Machine-learning estimates, not calculations

Crystal; Functional; Remark; Work of separation [J/m²]
Pu2C3-type Y₂C₃ (110)/tetragonal ZrAl₃ (001); ML-predicted r2SCAN+rVV10; -; 2.28
I4/mmm ZrAl3(001) on Pm-3m TlBr(110); ML-predicted r2SCAN+rVV10; this method failed a lab check: work of separation; 0.59
β-W (110)/orthorhombic K₂S₃ (010); ML-predicted r2SCAN+rVV10; this method failed a lab check: work of separation; 3.25
cubic TaC (100)/orthorhombic PtGe₂ (101); ML-predicted r2SCAN+rVV10; -; 1.97
Y (0001)/HfSiO₄ (100) (zircon type); ML-predicted r2SCAN+rVV10; this method failed a lab check: a work of adhesion's change between two substrates; 1.76
cubic GeTe (100)/tetragonal BaCu₂O₂ (001); ML-predicted r2SCAN+rVV10; -; 0.93
tetragonal CuAlSe₂ (110)/tetragonal NiF₂ (100); ML-predicted r2SCAN+rVV10; -; 0.55
rhombohedral Pd₂₀Te₇ (112̄0)/orthorhombic Al₂TiO₅ (011); ML-predicted r2SCAN+rVV10; this method failed a lab check: work of separation; 0.54